* ZrTl₂In₂Te₆Au₂Se₂ in P1̄: ML-r2SCAN+rVV10 mean lattice thermal conductivity with one isotope of each element at 300 K by the Boltzmann equation in r2SCAN 0.297 W/(m K)
* La₃Y₅O₁₂ in P1, temperature: 300 K: ML-r2SCAN meta-GGA isotopically pure lattice thermal conductivity 6.6 W/(m K)
* CoFeSi₂O₆ in P2₁/c, temperature: 300 K: ML-r2SCAN+U+rVV10 isotopically pure lattice thermal conductivity 5.2 W/(m K)
* Hf₂₄Ti₇OsO₆₄ in Cm, temperature: 300 K: ML-r2SCAN meta-GGA isotopically pure lattice thermal conductivity 4.2 W/(m K)
* ZnY2B4O10 in P21/c, at 300 K: ML-r2SCAN meta-GGA isotopically pure lattice thermal conductivity 6.4 W/(m K)
* Ba₃In₃N₅ in C2/c, temperature: 300 K: ML-r2SCAN meta-GGA isotopically pure lattice thermal conductivity 1.12 W/(m K)
* CsRbAl₆Si₂Sb₄ in Pmn2₁: ML-r2SCAN meta-GGA mean lattice thermal conductivity with one isotope of each element at 300 K by the Boltzmann equation in r2SCAN 1.87 W/(m K)
* Mg₃TaO₅ in P3, temperature: 300 K: ML-r2SCAN meta-GGA isotopically pure lattice thermal conductivity 5.0 W/(m K)
* Lu₄Zr₃O₁₂ in P1̄: ML-r2SCAN meta-GGA mean lattice thermal conductivity with one isotope of each element at 300 K by the Boltzmann equation in r2SCAN 4.7 W/(m K)
* SnP in C2/m, temperature: 300 K: ML-r2SCAN+rVV10 isotopically pure lattice thermal conductivity 13.7 W/(m K)
* CsPaPuO₆ in Imma, temperature: 300 K: ML-r2SCAN meta-GGA isotopically pure lattice thermal conductivity 2.20 W/(m K)
* Hf₂Zr₃Ti₂S₁₄ in P6₃22, temperature: 300 K: ML-r2SCAN+rVV10 isotopically pure lattice thermal conductivity 2.89 W/(m K)
* Ba2As3 in P21/c, at 300 K: ML-r2SCAN+rVV10 isotopically pure lattice thermal conductivity 1.12 W/(m K)
* Cs₄SrMgTe₄ in P1̄: ML-r2SCAN+rVV10 mean lattice thermal conductivity with one isotope of each element at 300 K by the Boltzmann equation in r2SCAN 0.310 W/(m K)
* ThSnNSI in Pmmn, temperature: 300: ML-r2SCAN+rVV10 mean lattice thermal conductivity with one isotope of each element at 300 K by the Boltzmann equation in r2SCAN 3.5 W/(m K)
* Be₂ZnN₂ in I4/mmm: ML-r2SCAN meta-GGA mean lattice thermal conductivity with one isotope of each element at 300 K by the Boltzmann equation in r2SCAN 34 W/(m K)